triclinic Hf2TiH22C16S6 (No. 1)
functional: ML-r2SCAN+rVV10
estimated electronic band gap: 1.46 eV

triclinic Au9SnGa3Mg6La2 (No. 2)
functional: ML-r2SCAN
bulk modulus B: 84 GPa

hexagonal magnesium beryllium nitride (Mg2Be9N7) (No. 194)
functional: ML-r2SCAN
estimated electronic band gap: 0.00 eV

ZrSiO4 (101) (zircon structure) covered by Pt (111)
functional: ML-r2SCAN+rVV10
remark: this method failed a lab check
work of separation: 1.18 J m⁻²

cubic Ag-Zr-Al compound Ag2ZrAl (No. 225)
functional: ML-r2SCAN
shear modulus μ: 30.6 GPa

MoSi2 on H-terminated diamond(111)
functional: ML-r2SCAN
interfacial energy γ: 1.31 J m⁻²

amorphous La54Lu46 oxynitride with 19% N
functional: ML-r2SCAN with HSE06's shift
remark: a learned potential made the glass; this method failed a lab check
estimated Tauc band gap: 3.26 eV

Li (110)/BeO (10-10) stack
functional: ML-r2SCAN+rVV10
remark: this method failed a lab check
work of separation: 0.79 J m⁻²